## monoclinic Na<sub>3</sub>Tm<sub>2</sub>InSe<sub>6</sub> (C2/m), Mg atom occupying an In lattice site
ML-hybrid DFT (HSE06) results
remark: further charges may be stable; 4f levels left out
charge-state transition level (0/-1) referenced to the VBM: 0.2 eV

## orthorhombic Mo<sub>2</sub>TeSe<sub>3</sub> (Cmce), Mo antisite on the Se site
ML-hybrid DFT (HSE06) results
remark: further charges may be stable
charge-state transition level (0/-1) referenced to the VBM: 0.7 eV

## rhombohedral Y<sub>2</sub>(CN<sub>2</sub>)<sub>3</sub> (R-3c), vacant N site
ML-hybrid DFT (HSE06) results
remark: further charges may be stable
charge-state transition level (0/-1) referenced to the VBM: 4.4 eV

## monoclinic ScAl<sub>2</sub>N<sub>3</sub> (Cc), N antisite on the Sc site
ML-r2SCAN with HSE06 band edges results
remark: further charges may be stable
charge-state transition level (0/-1) referenced to the VBM: 2.6 eV